Properties predicted by machine learning for materials that may not exist (not first-principles results).

* Fm-3m CaTe(100) on Cc Cu2GeSe3(010): ML-r²SCAN+rVV10 with HSE06 band edges VBO (film relative to the substrate) -0.25 eV